A fitted model's guesses for known or invented materials:

According to ML-r2SCAN+rVV10 with HSE06 band edges, cubic TaC (100) deposited on monoclinic B4C (010) (remark: this method failed a lab check) has an electron barrier of 2.27 eV. According to ML-r2SCAN+rVV10 with HSE06 band edges, P21/m NbSe3(001) on Fm-3m SrO(100) (remark: this method failed a lab check) has an electron barrier of 3.68 eV. According to ML-r2SCAN+rVV10 with HSE06 band edges, Fm-3m Ca(100) on Pnma YAlO3(100) (remark: this method failed a lab check) has an electron barrier of 2.19 eV. At the ML-r2SCAN+rVV10 with HSE06 band edges level, Fm-3m Ag(111) on I-42d AgGaTe2(110) (remark: this method failed a lab check) shows an electron barrier of 0.47 eV. According to ML-r2SCAN+rVV10 with HSE06 band edges, Pnma Co2Si(100) on F-43m ZnSe(110) (remark: this method failed a lab check) has an electron barrier of 0.92 eV. According to ML-r2SCAN+rVV10 with HSE06 band edges, Fm-3m Au(111) on R-3m Sr3P2O8(0001) (remark: this method failed a lab check) has an electron barrier of 5.58 eV. According to ML-r2SCAN+rVV10 with HSE06 band edges, Cmcm YGe3(010) on Fm-3m Li2O(111) (remark: this method failed a lab check) has an electron barrier of 2.60 eV. According to ML-r2SCAN+rVV10 with HSE06 band edges, TaN (10-11) [P-62m] deposited on rhombohedral RbNdS2 (0001) (remark: this method failed a lab check; 4f levels left out) has an electron barrier of 2.75 eV. According to ML-r2SCAN+rVV10 with HSE06 band edges, cubic ScSb (100) deposited on orthorhombic CaZrO3 (100), lattice match 2 (remark: this method failed a lab check) has an electron barrier of 1.34 eV. At the ML-r2SCAN+rVV10 with HSE06 band edges level, hexagonal Tb (10-10) deposited on orthorhombic NdRhO3 (001) (remark: this method failed a lab check; 4f levels left out) shows an electron barrier of 0.89 eV. At the ML-r2SCAN+rVV10 with HSE06 band edges level, trigonal TiSe2 (0001) deposited on cubic Mg3NF3 (100) (remark: this method failed a lab check) shows an electron barrier of 4.06 eV. At the ML-r2SCAN+rVV10 with HSE06 band edges level, I41md NbP(001) on P63/mmc MoTe2(0001) (remark: this method failed a lab check) shows an electron barrier of 0.40 eV.